Cu3Mg2Y3BaSe9 in Imm2, No. 44 / ML-GW (G0W0 from r2SCAN) / estimated electronic band gap: 1.69 eV
Au host with Ru solute at T = 600 K / ML-DFT (r2SCAN) / grain-boundary segregation free energy ΔG_seg: -0.10 eV
K3O4Cl in C2/m, No. 12 / ML-r2SCAN+rVV10 / effective hole mass: 8.0 m_e
In(101) on C(111) (diamond structure) / ML-r2SCAN+rVV10 with HSE06 band edges / n-type barrier height: 3.78 eV
Pt2RhCr in I4/mmm, No. 139 / ML-DFT (r2SCAN) / ΔE_f: -0.29 eV/atom
GeCHF2 in P-3m1, No. 164 / ML-QSGW / estimated electronic band gap: 6.99 eV
HfSn gate on a-SiO2 / ML-DFT (r2SCAN) (remark: a learned potential made the glass; this method failed a lab check) / effective work function (EWF): 4.23 eV
LuSi on diamond(110) / ML-r2SCAN with HSE06 band edges (remark: this method failed a lab check) / n-type barrier height: 4.29 eV